{"formula": "Cs4GaSnTe", "sg": "Cmcm", "xc": "ML-DFT (r2SCAN)", "volume-normalized absorption cross section of a small nanosphere in water (700–1350 nm) [μm²/μm³]": 6.19}
{"formula": "Y3Ta8Nb2Cu6Ge12", "sg": "R3m", "xc": "ML-DFT (r2SCAN)", "volume-normalized absorption cross section of a small nanosphere in water (700–1350 nm) [μm²/μm³]": 4.01}
{"formula": "Cu2NiTi3S8", "sg": "R-3m", "xc": "ML-DFT (r2SCAN)", "volume-normalized absorption cross section of a small nanosphere in water (700–1350 nm) [μm²/μm³]": 5.20}
{"formula": "MoFe2Rh", "sg": "I4/mmm", "xc": "ML-DFT (r2SCAN)", "volume-normalized absorption cross section of a small nanosphere in water (700–1350 nm) [μm²/μm³]": 3.46}
{"formula": "MgNbNi6", "sg": "P4/mmm", "xc": "ML-DFT (r2SCAN)", "volume-normalized absorption cross section of a small nanosphere in water (700–1350 nm) [μm²/μm³]": 2.26}
{"formula": "NiSn4", "sg": "Ccce", "xc": "ML-DFT (r2SCAN)", "volume-normalized absorption cross section of a small nanosphere in water (700–1350 nm) [μm²/μm³]": 2.69}
{"formula": "Sr3VCu3Si4MoAu12", "sg": "Pm", "xc": "ML-DFT (r2SCAN)", "volume-normalized absorption cross section of a small nanosphere in water (700–1350 nm) [μm²/μm³]": 5.09}
{"formula": "AgMnSb", "sg": "C2/m", "xc": "ML-DFT (r2SCAN)", "volume-normalized absorption cross section of a small nanosphere in water (700–1350 nm) [μm²/μm³]": 3.36}